amorphous Mo46Ti28B26 oxide by ML-r2SCAN+rVV10 (remark: a learned potential made the glass) → formation energy E_f -2.57 eV/atom